A machine-learned model estimated all of the following values to approximate the stated functional; they are not calculations or measurements. Some random noise has been added.

For ZrSiO4 containing a single Si vacancy and substitutional Re on the Zr site as nearest neighbours, we find the ML-HSE06 pair stabilization energy (energy saved by combining two neutral defects into a neutral complex) to be 4.57 eV.
For an added W atom on top of the layer immediately neighbouring In substituting for Mo in monolayer MoS2, the ML-HSE06 binding energy (cost of moving the two defects far apart, all species neutral) is 2.0 eV.
If you need the work of separation (relaxed separated slabs minus the joined interface, per unit area, with the impurity on its preferred side) for the Fe(110)/Sc2O3(110) (bixbyite structure) stack with 10.3 H atoms per square nanometre between the layers (remark: this method failed a lab check: a work of adhesion's change between two substrates), ML-r2SCAN+rVV10 gives 1.1 J/m2.
Next is one Zr atom in an interstitial position in the interfacial region of amorphous Ho0.7Si0.3O1.41N0.16/Ge(001) (remark: an idealized interface; a learned potential made the glass), where ML-r2SCAN puts the interface segregation energy (referenced to the dopant inside the semiconductor, negative if the best interface site attracts it) at -5.06 eV.
For the 1NN complex of an interstitial Cr atom with Bi substituting for Si in SiGe, ordered as zinc blende (the real alloy is random), we find the ML-HSE06 complex binding energy (sum of the two neutral formation energies minus that of the neutral pair) to be -0.11 eV.
With ML-r2SCAN, the dopant segregation energy (positive if the dopant prefers the semiconductor interior to every interface site) for one Al atom in an interstitial position at the interface of amorphous La2O3 on Ge(001) (remark: an idealized interface; a learned potential made the glass) is about -5.6 eV.
